Estimates, from a fitted model

Columns: ML-estimated rigidity [GPa]; ML-estimated thermal conductivity [W/m·K]; ML-estimated bulk modulus [GPa]
Al2CaDy2O7 (aluminum calcium dysprosium oxide) is 111 3.1 185
Ti-Cu-Co compound TiCu0.15Co0.85 is 49.5 27 148
CaSc2 is 19.7 27 38.1
Fe4TaSbO11 is 79 5.0 202
Ti0.6Ta0.4 is 28.6 12 128
Ti3InMo2C2 is 107 23 179
Ta2Se5 (tantalum selenide) is 23.2 2.2 42.9
Si0.73Ge0.27 is 61 53 90
Pd2O (palladium oxide) is 35.1 12 171
MnAlSi (manganese aluminum silicide) (Cmcm) is 115 10 139
In-Cu compound InCu3 is 38.0 120 116
Mo5GeP2 is 112 14 244
Ir-Ru compound IrRu is 202 100 330
Nb-V-Au compound NbVAu is 68 21 195
Al2O2.97B0.03 is 134 14 229
Ba0.92Ni4Sb8.08Sn3.92 is 43.1 14 80
SrZn2S3 (strontium zinc sulfide) is 31.4 1.9 58
Al-Co-Tb compound AlCoTb (P63/mmc) is 42.7 9 84
Mo-Nb-Cu compound MoNbCu is 81 35 203
Fe2.925Ba0.081Ca0.0069Mg0.0621Al1.9C3O12 is 62 3.6 129
Ti2GeSi is 84 13 136
C2/c GaKSi2O6 is 56 4.4 90
Ti-W compound Ti0.04W0.96 is 154 90 310
La6TeO11 is 48.7 1.8 113